ML-r²SCAN gives ordered Co2Si2.25Ge0.75Ni (P21/m) an estimated band gap of 0.00 eV.
an ML model of the study of adsorption in HSE06+D4 (starting from r2SCAN's structures) predicts that the BAs3N (0001) surface (P-3) has an adsorption energy of H2O by HSE06+D4 of -0.30 eV.
ML-r2SCAN, without spin-orbit coupling, averaged at 300 K, over all directions predicts that Ba4ZnSn11O16 (Pm) has a mean hole mass of 1.28 mₑ.
ML-r²SCAN predicts that a film of crystalline Ta3Al on a-HfSiO4 (remark: a learned potential made the glass; this method failed a lab check) has an effective work function of 4.08 eV.
an ML model of a dielectric-dependent hybrid+SOC gives SrZr0.5Ti0.5O3/CaZr0.75Ti0.25O3 grown on BiInO3(001) (remark: this method failed a lab check) an electron barrier from the first layer into the second of 0.05 eV.
ML-r²SCAN predicts that amorphous Fe69B19Cr12 (remark: a learned potential made the glass) has a formation energy of 0.11 eV/atom.
ML-HSE predicts that Rb3PbMn2F9 (Cc) has an estimated band gap of 4.88 eV.
ML-r²SCAN gives a film of crystalline Pt3Tc on a-Al2O3 (remark: a learned potential made the glass; this method failed a lab check) an effective work function of 5.32 eV.
ML-r2SCANh gives K3Rb6Ca2NpO24 (C2/m) a formation energy of -1.43 eV per atom.
ML-r2SCAN+rVV10 gives the Ca2N/1L arsenene junction a unrelaxed work of separation of 1.72 J/m².
ML-HSE predicts that the boron vacancy (VB) in Ag2B4Se13 (P21/c) (remark: further charges may be stable) has a transition level above valence band (0/-1) of 0.79 eV.
ML-r²SCAN predicts that Fe2PdAg (R-3m) has a plasma frequency of 6.39 eV.
ML-r²SCAN gives the ZrFe (0001) surface (P-6m2) a work function of 3.51 eV.
ML-r2SCAN with HSE06's shift predicts that non-crystalline Al0.44B0.39Ba0.17O1.415 (remark: a learned potential made the glass; this method failed a lab check) has an estimated Tauc gap of 6.32 eV.
ML-r²SCAN gives KHo2AuS4 (Cmcm) a shear modulus of 30.0 GPa.
ML-r2SCAN+rVV10 predicts that the ZnF2(110) (rutile structure)–RuAl(110) interface (remark: this method failed a lab check) has a work of separation of 0.82 J/m².
ML-HSE gives N on S's site in InPS4 (P-42c) (remark: further charges may be stable) a transition level above valence band (+1/0) of 0.42 eV.
an ML model of a learned potential gives amorphous As56Y44 oxynitride with 40% N a density of 4.79 g/cm³.
ML-r2SCAN+rVV10 gives BaLaAuTe3 (Pnma) a shear modulus of 17.7 GPa.
ML-r2SCAN+rVV10 gives Sr4GeAs4 (P42/nmc) a mean electron effective mass of 0.57 electron masses.
ML-r²SCAN predicts that amorphous P62B26Si12 (remark: a learned potential made the glass) has a density of 3.49 g/cm³.
ML-HSE06+SOC gives ZnSTe (31.25% Te)/GaAsP (56.25% P) grown on GaP(001) (remark: this method failed a lab check) a hole barrier from the first layer into the second of -0.20 eV.
ML-r2SCANh predicts that ScAlSi2C2O11 (C2) (remark: without LO-TO splitting) has a highest zone-center phonon frequency of 1606 cm⁻¹.
ML-r2SCAN+rVV10 gives Rh2NbSc (I4/mmm) a shear modulus of 57 GPa.
ML-r2SCAN with HSE06's shift predicts that amorphous Cr55Si45 oxide (remark: a learned potential made the glass; this method failed a lab check) has an estimated Tauc gap of 4.03 eV.
ML-r²SCAN gives the MoNi3–Si(111) interface, with In segregated at the interface an interface energy of -0.10 J/m².
ML-r²SCAN gives Al2ScGaO6 (P-1) (remark: without LO-TO splitting) a highest zone-center phonon frequency of 814 cm⁻¹.
ML-r²SCAN predicts that NaSr4ScSe4S4 (Cm) has an estimated band gap of 1.33 eV.
ML-r²SCAN predicts that RbCr3Se5 (C2/m) (remark: without LO-TO splitting) has a highest zone-center phonon frequency of 297 cm⁻¹.
ML-r2SCAN with HSE06 band edges gives the YRh–InGaAs2(001) interface (remark: this method failed a lab check) an electron barrier of -0.37 eV.
ML-r²SCAN gives BaZrSi3O9 (P-6c2) an electronic permittivity by r2SCAN of 2.86.
ML-r2SCAN+rVV10 predicts that FrBa3Cd2BrCl10 (C2) has a hole mass of 2.93 m_e.